formula  symmetry  system  method  remark  defect's formation energy in mid-gap, under the growth that favours it [eV]
Sc₂Se₃  Fddd  interstitial H atom (Hᵢ)  an ML model of the study of a defect (r2SCAN, against HSE06's band edges)  further charges may be stable  1.41